Machine-learning estimates for real and hypothetical materials (not simulated directly).

1. Sr2TaN3 in C2/c, O on N's site: ML-hybrid DFT (HSE06) (remark: further charges may be stable) trap level Et − Ev (1+/0) 2.89 eV
2. K3 Na1 O4 Si1 in I4_1/a, V_O: ML-r2SCAN with HSE06 band edges (remark: further charges may be stable) trap level Et − Ev (1+/0) 2.75 eV
3. Be1 Hg1 Se2 in P-4m2, Se_Hg: ML-hybrid DFT (HSE06) (remark: further charges may be stable) trap level Et − Ev (1+/0) 0.30 eV
4. W2SeS3 in P-6m2, S vacancy: ML-r2SCAN+rVV10 with HSE06 band edges (remark: further charges may be stable) trap level Et − Ev (1+/0) 0.16 eV
5. La2 O4 in C2/m, C_O: ML-r2SCAN with HSE06 band edges (remark: further charges may be stable) trap level Et − Ev (1+/0) 2.52 eV
6. Ag16 S16 Sn7 Te8 W1 in Fmm2, Zr_W: ML-hybrid DFT (HSE06) (remark: further charges may be stable) trap level Et − Ev (1+/0) 0.11 eV
7. ordered Sr0.5Ca1.5Ge in Pmc2_1, P_Ge: ML-r2SCAN with HSE06 band edges (remark: further charges may be stable) trap level Et − Ev (1+/0) 0.79 eV
8. C11H11N3O7 in P-1, F_O: ML-hybrid DFT (HSE06) (remark: further charges may be stable) trap level Et − Ev (1+/0) 1.45 eV
9. Be2 Ge1 in Fm-3m, Al_Be: ML-hybrid DFT (HSE06) (remark: further charges may be stable) trap level Et − Ev (1+/0) 0.60 eV
10. La2O3 (lanthana) in Ia-3, V_O: ML-DD-RSH-CAM (remark: further charges may be stable) trap level Et − Ev (1+/0) 5.11 eV
11. Ag1 Ba1 Sb1 in P-6m2, V_Sb: ML-DD-RSH-CAM (remark: further charges may be stable) trap level Et − Ev (1+/0) 0.41 eV
12. As2 Ba2 Cd1 in Ibam, Mo_As: ML-hybrid DFT (HSE06) (remark: further charges may be stable) trap level Et − Ev (1+/0) 0.41 eV
13. Ca2 O10 Si2 Sn1 Ti1 in P-1, Br_O: ML-hybrid DFT (HSE06) (remark: further charges may be stable) trap level Et − Ev (1+/0) 3.98 eV
14. NaScO2 in P63/mmc, Zr on Sc's site: ML-hybrid DFT (HSE06) (remark: further charges may be stable) trap level Et − Ev (1+/0) 5.14 eV
15. MgHg2Se3 in Imm2, interstitial H: ML-DD-RSH-CAM (remark: further charges may be stable) trap level Et − Ev (1+/0) 1.32 eV
16. LiCl·H2O in Cmcm, N_O: ML-DD-RSH-CAM (remark: further charges may be stable) trap level Et − Ev (1+/0) 3.79 eV